Neural-network predictions (not simulated directly):

Crystal & Symmetry & System & Method & Remark & Result \\
\hline
alpha-Al4SiC4 & - & interstitial H atom (H_i) & an ML model of the study of a defect (r²SCAN, against HSE06's band edges, with one trapped carrier's self-interaction removed) & further charges may be stable & energy of formation of the defect with the Fermi energy at the gap centre, in the growth limit that favours it 1.18 eV \\
Bi3TcYO8 & P4mm & Pr replacing Y (Pr_Y), at the chemical potential limit most favorable to the defect & ML-r²SCAN with HSE06 band edges & further charges may be stable & formation energy ΔEf with the Fermi level at the center of the bandgap 0.04 eV \\